# Properties predicted by machine learning for known or invented materials

We ran ML-r2SCAN with HSE06's shift on amorphous 57.1SiO2-28.6TiO2-12Ta2O5-2.3B2O3 (mol%) (remark: a learned potential made the glass; this method failed a lab check) and found that its estimated Tauc gap energy E_T is 4.66 eV. We ran ML-r2SCAN with HSE06's shift on amorphous 83.7SiO2-9.9Al2O3-6.4B2O3 (mol%) (remark: a learned potential made the glass; this method failed a lab check) and found that its estimated Tauc gap energy E_T is 7.24 eV. When amorphous 68.2TiO2-17.6La2O3-14.1GeO2 (mol%) is calculated with ML-r2SCAN with HSE06's shift (remark: a learned potential made the glass; this method failed a lab check), the estimated Tauc gap energy E_T is 4.35 eV. When amorphous 59.5SiO2-32.4ZrO2-8.1B2O3 (mol%) is calculated with ML-r2SCAN with HSE06's shift (remark: a learned potential made the glass; this method failed a lab check), the estimated Tauc gap energy E_T is 5.82 eV. When amorphous Si0.73Y0.17Al0.1O1.052N0.542 is calculated with ML-r2SCAN with HSE06's shift (remark: a learned potential made the glass; this method failed a lab check), the estimated Tauc gap energy E_T is 5.05 eV. We ran ML-r2SCAN with HSE06's shift on amorphous 46HfO2-15.5Lu2O3-29.8ZrO2-8.7Sc2O3 (mol%) (remark: a learned potential made the glass; this method failed a lab check) and found that its estimated Tauc gap energy E_T is 5.32 eV. We ran ML-r2SCAN with HSE06's shift on amorphous Al87Ba10Si3 oxide (remark: a learned potential made the glass; this method failed a lab check) and found that its estimated Tauc gap energy E_T is 5.70 eV. We ran ML-r2SCAN with HSE06's shift on amorphous 90.1SrO-6Li2O-3.8B2O3 (mol%) (remark: a learned potential made the glass; this method failed a lab check) and found that its estimated Tauc gap energy E_T is 3.86 eV. When amorphous Ge55P9Se14Te22 is calculated with ML-r2SCAN with HSE06's shift (remark: a learned potential made the glass; this method failed a lab check), the estimated Tauc gap energy E_T is 0.37 eV. When amorphous Ge60Te26S14 is calculated with ML-r2SCAN with HSE06's shift (remark: a learned potential made the glass; this method failed a lab check), the estimated Tauc gap energy E_T is 0.36 eV. We ran ML-r2SCAN with HSE06's shift on amorphous In26Nb28Hf46 (remark: a learned potential made the glass; this method failed a lab check) and found that its estimated Tauc gap energy E_T is 2.45 eV. When amorphous 39.1B2O3-49.6SiO2-11.3Y2O3 (mol%) is calculated with ML-r2SCAN with HSE06's shift (remark: a learned potential made the glass; this method failed a lab check), the estimated Tauc gap energy E_T is 6.89 eV.